ML estimates (not calculations)

Formula & Symmetry & Method & Estimated E_gap [eV] \\
\hline
C₅H₁₆Cl₂O₉P₂Zn & No. 2 & ML-HSE06 & 6.49 \\
MnCl2·2H2O & C2/m & ML-HSE06 & 5.50 \\
RbLiNpBr₆ & No. 163 & ML-HSE06 & 3.20 \\
MgV₂Br₆ & No. 12 & ML-HSE06 & 4.00 \\
ScGaF₆ & No. 225 & ML-HSE06 & 9.13 \\
ScZrPSe & No. 160 & ML-HSE06 & 0.00 \\
MgBiRu₂O₇ & No. 144 & ML-HSE06 & 0.73 \\
Co₂(VH₄N₂S)₂(NO)₄(S₂O₃) & No. 2 & ML-HSE06 & 2.39 \\
Bi3Au3F22 & P1 & ML-HSE06 & 2.47 \\
Li4SnTeS3 & Aea2 & ML-HSEsol & 2.84 \\
Al₂TeSe₂ & No. 25 & ML-DD-r2SCANH with spin-orbit coupling & 3.02 \\
Lu₄PbGe₂O₁₂ & No. 8 & ML-HSE06 & 3.11 \\